These notes report only estimates from a machine-learned model of what the named methods would give, not calculations or measurements. Some random noise has been added.

For the relaxed interfacial work of separation for Ti(0001) in contact with BaO-ended cubic perovskite-type BaZrO3(001) across an interface containing 4.5 H atoms per square nanometre (remark: this method failed a lab check: a work of adhesion's change between two substrates), the surrogate r2SCAN+rVV10 value is 1.3 J/m2.
For substitutional Si at the interface that Ge(110) forms with W (remark: an idealized interface), the interface segregation energy expected from surrogate r2SCAN is -0.5 eV.
In the surrogate r2SCAN+rVV10 description of Pd(001) in contact with ζ-Fe2N-type W2C(111) across an interface containing C at an areal density of 5.1 nm^-2 (remark: this method has passed no lab check, and failed one on pairs that react), the interfacial work of separation (both surfaces relaxed, impurity retained by the one that binds it more strongly) is 3.4 J/m².
Result for a substitutional Mg atom at the buried interface of TiIr3-covered Si(001) (remark: an idealized interface), surrogate r2SCAN level, dopant segregation energy: -2.75 eV.
The short answer is that the surrogate HSE06 neutral-pair binding energy for Si with substitutional S sitting right next to Cr on the Si sublattice is about 2.46 eV.
The predicted pair binding energy for substitutional Al on the Sn site and an interstitial Hf atom on neighbouring sites in rutile SnO2 (remark: all defects neutral), using surrogate HSE06, is 4.7 eV.
The table lists the surrogate r2SCAN separation energy per unit area (after relaxation, impurity kept on the side that minimizes the energy) for an overlayer of Tl(0001) on ζ-Fe2N-type W2C(111) with 3.4 atoms of C per square nanometre at the buried interface (remark: not checked against measurements) as 1.24 J/m².
The surrogate r2SCAN data give the segregation energy (final minus initial energy as the dopant leaves the semiconductor interior for the best interface site) for an interface between NiSi and Ge(110) containing a single Mn interstitial (remark: an idealized interface) as -2.2 eV.
Surrogate HSE06 | the nearest-neighbour pair of an extra Ru atom between lattice sites and La substituting for Ge in SiGe (F-43m) | binding energy (energy released when two neutral defects form a neutral pair) | 2.47 eV
Q: What is the surrogate HSE06 binding energy (separated minus paired, all defects neutral) for the first-neighbour pair formed by an extra Al atom on the monolayer and one Pt atom adsorbed on the sheet in monolayer MoSe2? A: 2.1 eV.
The short answer is that the surrogate HSE06 incremental interstitial binding energy for the complex formed when a single Nb interstitial joins a vacancy with four Te on neighbouring lattice sites in germanium (remark: all defects neutral) is 1.0 eV.
Result for the nearest-neighbour configuration of substitutional Mo and substitutional S in silicon, surrogate HSE06 level, complex binding energy (sum of the two neutral formation energies minus that of the neutral pair): 2.08 eV.
[surrogate r2SCAN] The segregation energy per dopant atom for the S_Si substitutional defect at the W/Si(111) interface (remark: an idealized interface) is -2.54 eV.
